Estimated by a model fitted to DFT

According to surrogate HSE06, the Mn-Sn pair (MnZr–SnZr) in monoclinic ZrO2 in P21/c has a binding energy (positive if they attract) (Mn_Zr(-2) + Sn_Zr(0) → Mn_Zr–Sn_Zr(-2)) of 0.08 eV.

According to ML-estimated HSE06, B on Si's site next to Li on Si's site in Si2N2O in Cmc21 has a binding energy (positive if they attract) (B_Si(-1) + Li_Si(-1) → B_Si–Li_Si(-2)) of 0.18 eV.

At the surrogate HSE06 level, interstitial Cu next to interstitial Cu in monoclinic HfO2 in P21/c shows a binding energy (positive if they attract) (Cu_i(+1) + Cu_i(+2) → Cu_i–Cu_i(+3)) of -0.09 eV.

According to ML-estimated HSE06, Na on Ga's site next to interstitial H in wurtzite GaN in P63mc has a binding energy (positive if they attract) (Na_Ga(-1) + H_i(+1) → Na_Ga–H_i(0)) of 1.82 eV.

At the estimated HSE06 level, Ti on Ga's site next to Zn on Ga's site in zinc-blende GaAs in F-43m shows a binding energy (positive if they attract) (Ti_Ga(0) + Zn_Ga(-1) → Ti_Ga–Zn_Ga(-1)) of 0.04 eV.

At the ML-HSE06 level, the K-Li pair (K_i–Li_i) in quartz (SiO2) in P3221 shows a binding energy (positive if they attract) (Fermi level at mid-gap) of -1.02 eV.

At the surrogate HSE06 level, interstitial Li next to interstitial Li in wurtzite ZnO in P63mc shows a binding energy (positive if they attract) (Fermi level at the conduction band's bottom) of -0.32 eV.

At the surrogate HSE06 level, the As-Br pair (AsN–BrN) in h-BN in P63/mmc shows a binding energy (positive if they attract) (As_N(0) + Br_N(0) → As_N–Br_N(0)) of 0.33 eV.